Estimates, from a fitted model

Columns: ML-estimated enthalpy of formation ΔH_f [eV/at.]; ML-estimated bulk modulus B [GPa]; ML-estimated Debye temperature [K]; ML-estimated coefficient of thermal expansion [10⁻⁶/K]
magnesium niobium oxide Mg2Nb2O7: -2.97, 129, 509, 7.8
Ni-Al compound Ni23Al6: -0.36, 178, 453, 12
Hf-Zn compound HfZn: -0.29, 109, 276, 11
ScSeCl: -2.13, 29.7, 248, 16
NaSm2Sb5: -0.78, 49.8, 210, 16
In3Pt5: -0.51, 160, 241, 11
PH3SO7: -1.62, 27.6, 360, 26
Cs4CdCl6 [R-3c]: -2.08, 14.3, 137, 35
silver sulfide Ag3S2 [P-421m, tetragonal]: -0.11, 59, 178, 21
Ho-Ag-Sn compound HoAgSn2: -0.51, 72, 223, 16
Ho3MoB7: -0.69, 187, 621, 7.6
Co3.88Nb9.12: -0.12, 205, 350, 9
Ge7I2F12: -1.87, 17.2, 179, 26
Nd4GeSe8 [Pmc21, orthorhombic]: -1.78, 61, 239, 13
lithium tungsten nitride Li3WN3: -0.76, 63, 419, 18
cadmium hydride CdH2: 0.17, 28.4, 243, 25
NaHoAs4 [P-6]: -0.65, 41.5, 241, 16
strontium neodymium iron oxide Sr3NdFeO6: -2.97, 121, 413, 11
Ce-Mg compound CeMg2: -0.12, 37.7, 244, 16
TbGd2TaCuO8: -3.21, 151, 380, 9
zirconium copper oxide Zr0.85Cu0.15O2: -3.40, 178, 518, 7.5
potassium barium chloride K3BaCl5: -2.50, 19.8, 207, 36
Pr-Zn compound PrZn11: -0.24, 84, 357, 19
Ti0.5Hf0.5H2: -0.48, 133, 404, 10